Ca2Ir2Rh [Immm]; ML-DFT-r2SCAN; reflectivity at 633 nm 50.8 %
Ti2CrMgPt2Al2 [P-4m2]; ML-DFT-r2SCAN; reflectivity at 633 nm 53.1 %
TiFe2Zn5 [I4/mmm]; ML-DFT-r2SCAN; reflectivity at 633 nm 55.4 %
Pt4AgSb [F-43m]; ML-DFT-r2SCAN; reflectivity at 633 nm 61.1 %
YTmNiRh [Cmcm]; ML-DFT-r2SCAN; reflectivity at 633 nm 57.8 %
Th2MoN3 [Immm]; ML-DFT-r2SCAN; reflectivity at 633 nm 42.0 %
Au3Pd7Ga2 [R-3m]; ML-DFT-r2SCAN; reflectivity at 633 nm 61.7 %
Y6P2O3Se [C2/m]; ML-r2SCAN+rVV10; reflectivity at 633 nm 42.2 %
MgScAl3Ir2Ru [P-3m1]; ML-DFT-r2SCAN; reflectivity at 633 nm 54.8 %
Pd2Ni4Sn3Si [P4mm]; ML-DFT-r2SCAN; reflectivity at 633 nm 54.9 %
SrTi2Pt2 [I4/mmm]; ML-DFT-r2SCAN; reflectivity at 633 nm 48.0 %
Mg2TaPd9 [P4/mmm]; ML-DFT-r2SCAN; reflectivity at 633 nm 62.8 %
CaLaMg2Sn2 [P-3m1]; ML-DFT-r2SCAN; reflectivity at 633 nm 47.9 %
PdZn2 [I4/mmm]; ML-DFT-r2SCAN; reflectivity at 633 nm 74.3 %
La3Y3B11Rh [Cmcm]; ML-DFT-r2SCAN; reflectivity at 633 nm 46.0 %
Sc5MgNi6 [Immm]; ML-DFT-r2SCAN; reflectivity at 633 nm 43.4 %
TbPt2Sn2 [I4/mmm]; ML-DFT-r2SCAN; reflectivity at 633 nm 50.4 %
NiCuZnTa [F-43m]; ML-DFT-r2SCAN; reflectivity at 633 nm 50.2 %
Sc6Si2OS [Fm-3m]; ML-DFT-r2SCAN; reflectivity at 633 nm 41.2 %
W6OsCr [P4/mmm]; ML-DFT-r2SCAN; reflectivity at 633 nm 58.8 %
MgGePdZn [F-43m]; ML-DFT-r2SCAN; reflectivity at 633 nm 60.0 %
YTa2Zn4Co2Si2 [R3]; ML-DFT-r2SCAN; reflectivity at 633 nm 51.9 %
Sr3Te8Ag [Pmm2]; ML-DFT-r2SCAN; reflectivity at 633 nm 58.8 %
SrGeAuP2 [I-4m2]; ML-DFT-r2SCAN; reflectivity at 633 nm 40.2 %